ML-r2SCAN meta-GGA gives ScLaAs6 (space group P4/mmm) a compression modulus of 79 GPa.

ML-r2SCAN meta-GGA gives ScTe3 (space group Cmcm) a compression modulus of 41.6 GPa.

ML-r2SCAN+U gives Pt2CoK2O6 (space group P-1) a compression modulus of 80 GPa.

ML-r2SCAN meta-GGA gives Pt2PdCa6 (space group Immm) a compression modulus of 40.5 GPa.

ML-r2SCAN meta-GGA gives Pt9Zn2Sb (space group P4/mmm) a compression modulus of 229 GPa.

ML-r2SCAN+rVV10 gives Ni3Cu9Ga2Li6K2S4 (space group Amm2) a compression modulus of 50.1 GPa.

ML-r2SCAN+rVV10 gives ordered Tb3Y3Si2Te3Se0.5S0.5 (space group Cmmm) a compression modulus of 73 GPa.

ML-r2SCAN meta-GGA predicts that Zn3K2SiP4 (space group Ibam) has a compression modulus of 39.7 GPa.

ML-r2SCAN+rVV10 gives Ra(OH)At·4H2O (space group P-1) a compression modulus of 22.9 GPa.

ML-r2SCAN meta-GGA predicts that HgBi2O6 (space group P4_2/mnm) has a compression modulus of 131 GPa.

ML-r2SCAN meta-GGA predicts that NiGdSi2 (space group Cmcm) has a compression modulus of 128 GPa.

ML-r2SCAN+rVV10 gives Ni9Te16 (space group R-3m) a compression modulus of 53 GPa.